| Crystal | Symmetry | System | Theory | Remark | Result |
|---|---|---|---|---|---|
| Si–a-LaO0.91N0.39 interface | - | - | ML-r2SCAN with hybrid band edges | a learned potential made the glass; this method failed a lab check | electron barrier height 0.70 eV |
| CaSc4N5 | Immm, orthorhombic | V(N)[0] center, at the N-rich extreme | ML-r²SCAN | - | energy of formation -0.40 eV |
| Y4Rh5Ti | P4/mmm, tetragonal | - | ML-r²SCAN | - | plasma frequency 3.86 eV |
| a-Si27.8Sr8.3O63.9 | - | - | ML-HSE | a learned potential made the glass | estimated bandgap with tail states 5.41 eV |
| PbC3O7 | P21/m, monoclinic | - | ML-r2SCAN+rVV10 | - | estimated bandgap 3.93 eV |
| a-(La0.59Al0.41)2O3 | - | - | ML-r2SCAN+rVV10 | a learned potential made the glass | Young's modulus 89 GPa |
| AgNb3O8 | Ibam | Sr on Ag's site | ML-r2SCAN with HSE06 band edges | further charges may be stable | (+1/0) level relative to the valence band maximum 2.93 eV |
| BiMgFeO5 | P21/c | at 300 K | ML-r²SCAN | - | isotopically pure κph 7.9 W/(m·K) |
| a-Al16.1Sr11.6Si10.8Y1.6O59.8 | - | - | ML-HSE | a learned potential made the glass | estimated bandgap with tail states 5.26 eV |
| Ti5Si3 on top of O-terminated diamond(001) | - | - | ML-r²SCAN | - | interfacial energy -4.62 J/m^2 |
| BiTi/a-Al2O3 interface | - | - | ML-r²SCAN | a learned potential made the glass; this method failed a lab check | metal gate effective work function 4.11 eV |
| V2AlC on c-BN(001) | - | - | ML-r2SCAN with HSE06 band edges | this method failed a lab check | electron injection barrier 2.73 eV |
| V2LiKH4O8 | C2221, orthorhombic | - | ML-r²SCAN | without LO-TO splitting | ω_max(Γ) 3335 cm⁻¹ |
| InGeS homobilayer | - | - | ML-r2SCAN+rVV10 | this method failed a lab check | work of separation 0.258 J/m^2 |
| Zn2CuSr2Lu | Cmmm, orthorhombic | - | ML-r²SCAN | - | resistivity ρ at 300 K 34.6 μΩ·cm |
| Si7SnBi16Te16 | C2/m, monoclinic | - | ML-r2SCAN+D4 | - | K0 23.0 GPa |